Surrogate-model predictions

When B substituting for Si paired with a Cr_i interstitial in 4H-SiC (P63mc) is calculated with ML-predicted HSE06 (remark: shallow levels aren't counted), the transition level above valence band (0/-1) is 3.06 eV. When F on O's site next to interstitial Ni in monoclinic HfO2 (P21/c) is calculated with ML-predicted HSE06 (remark: shallow levels aren't counted), the thermodynamic +1/0 level above the valence band is 4.98 eV. When Fe on Al's site next to interstitial F in α-Al2O3 is calculated with ML-estimated HSE06 (remark: shallow levels aren't counted), the 0/-1 thermodynamic level (from VBM) is 2.13 eV. We ran ML-estimated HSE06 on P at a Zr site next to Se in place of one O atom in monoclinic ZrO2 (P21/c) (remark: shallow levels aren't counted) and found that its (+3/+1) level measured from the valence band maximum is 1.55 eV. When interstitial Cr next to interstitial Cr in wurtzite AlN is calculated with estimated HSE06 (remark: shallow levels aren't counted), the transition level above valence band (+4/+3) is 1.09 eV. We ran ML-estimated HSE06 on Sb at a site normally held by Zn paired with the Na-on-Zn substitution at nearest-neighbour distance in zinc-blende ZnTe (remark: shallow levels aren't counted) and found that its 0/-1 thermodynamic level (from VBM) is 1.55 eV. We ran ML-predicted HSE06 on the Bi-on-C substitution in the first coordination shell of one N atom in an interstitial position in diamond (C) (remark: shallow levels aren't counted) and found that its (-1/-2) level measured from the valence band maximum is 4.95 eV. We ran ML-estimated HSE06 on the first-neighbour pair formed by Na on the Sr sublattice and one P atom in place of a host Sr atom in tetragonal SrTiO3 (I4/mcm) (remark: shallow levels aren't counted) and found that its transition level above valence band (+2/0) is 1.95 eV. When a nearest-neighbor pair of In replacing a Si atom and an Al atom occupying a Si site in β-Si3N4 is calculated with ML-estimated HSE06 (remark: shallow levels aren't counted), the transition level above valence band (0/-1) is 0.61 eV. We ran ML-estimated HSE06 on a complex of arsenic in place of one silicon atom and an extra, interstitial nitrogen atom in α-quartz SiO2 (remark: shallow levels aren't counted) and found that its location of ε(+1/0) above the valence band edge is 1.76 eV. When substitutional Li on the In sublattice next to Mg replacing an In atom in bixbyite In2O3 is calculated with surrogate HSE06 (remark: shallow levels aren't counted), the ε(-1/-2) − E_V is 1.7 eV. We ran ML-HSE06 on a nearest-neighbor pair of a Fe interstitial and a Sr atom occupying a La site in A-La2O3 (remark: shallow levels aren't counted) and found that its 0/-1 level relative to the VBM is 3.63 eV. When Sr at a site normally held by Ca as a nearest neighbour of one W atom in place of a host Ca atom in fluorite CaF2 is calculated with ML-predicted HSE06 (remark: shallow levels aren't counted), the transition level above valence band (-1/-2) is 8.84 eV. We ran ML-HSE06 on a complex of substitutional Ag on the Hf site and a single Cr interstitial at nearest-neighbour separation in Hf0.5Zr0.5O2 in hafnia's polar orthorhombic form, with Hf and Zr in alternate (001) planes (remark: shallow levels aren't counted) and found that its +1/0 charge-state transition energy above the VBM is 1.83 eV. We ran ML-HSE06 on Mn on Ce's site next to interstitial Cr in fluorite CeO2 (remark: shallow levels aren't counted) and found that its transition level for +6/+5 relative to the VBM is 0.17 eV. We ran ML-HSE06 on interstitial Zn next to interstitial Zn in wurtzite ZnO (P63mc) (remark: shallow levels aren't counted) and found that its +4/+2 ionization level above the VBM is 1.99 eV. We ran ML-estimated HSE06 on one In atom in place of a host Y atom and the O monovacancy side by side in bixbyite Y2O3 (remark: shallow levels aren't counted) and found that its ε(-2/-3) − E_V is 5.64 eV.